Rough figures, taken from calculations and perturbed at random.

In approximate r²SCAN+rVV10 with HSE06 band edges, the conduction offset (film less substrate) associated with the HgCdTe2(100) [P-4m2] [zincblende (110)]/CdSiAs2(110) [I-42d] heterojunction is -1.3 eV.
Going by approximate r²SCAN+rVV10 with HSE06 band edges, the conduction offset (film less substrate) for the CdSe(10-10) [P6_3mc]/AgYTe2(101) [P-42_1m] heterojunction should be -0.78 eV.
As for the SrTiO3(100) [Pm-3m]/SrP(10-10) [P-62m] heterojunction, the conduction offset (film less substrate) with approximate r²SCAN+rVV10 with HSE06 band edges comes out at about -0.51 eV.
Within the approximate r²SCAN+rVV10 with HSE06 band edges approximation, the conduction offset (film less substrate) for the PbTiO3(100) [Pm-3m]/SmSI(0001) [R-3m] heterojunction (remark: 4f levels left out) takes the value about 0.78 eV.
For the ScAl3N4(010) [Cm] [wurtzite (11-20)]/ZrCl2(0001) [R3m] heterojunction, the approximate r²SCAN+rVV10 with HSE06 band edges conduction offset (film less substrate) is 2.48 eV.
Applied to the Cu2ZnSiTe4(001) [I-42m]/AgAlS2(101) [I-42d] heterojunction, approximate r²SCAN+rVV10 with HSE06 band edges gives the conduction offset (film less substrate) as about -1.12 eV.
When the ZnSiAs2(100) [I-42d]/InGaN2(100) [Pmc2_1] [wurtzite (11-20)] heterojunction is treated with approximate r²SCAN+rVV10 with HSE06 band edges, the conduction offset (film less substrate) is about 2.01 eV.
This section concerns the KH(100) [Fm-3m]/GeO2(100) [P4_2/mnm] heterojunction, whose conduction offset (film less substrate) in approximate r²SCAN+rVV10 with HSE06 band edges is 3.9 eV.
The approximate r²SCAN+rVV10 with HSE06 band edges number for the conduction offset (film less substrate) of the GeAsSe(001) [Pnna]/Cs2ZrCl6(100) [Fm-3m] heterojunction is -1.85 eV.
With the approximate r²SCAN+rVV10 with HSE06 band edges functional, the conduction offset (film less substrate) for P-3m1 SrMg2Bi2(10-11) on P63/mmc BN(0001) works out to -1.0 eV.
In the approximate r²SCAN+rVV10 with HSE06 band edges description of Fd-3m C(111) on R-3 CaPtF6(12-32), the conduction offset (film less substrate) is about 2.33 eV.
Q: What is the approximate r²SCAN+rVV10 with HSE06 band edges conduction offset (film less substrate) for P-4m2 AlInP2(100) [zincblende (110)] on Ima2 Sr2In2O5(100)? A: 1.6 eV.
We consider the Ba2OTe(001) [P4/nmm]/AlInN2(100) [Pmc2_1] [wurtzite (11-20)] heterojunction, for which the approximate r²SCAN+rVV10 with HSE06 band edges conduction offset (film less substrate) is about -0.17 eV.
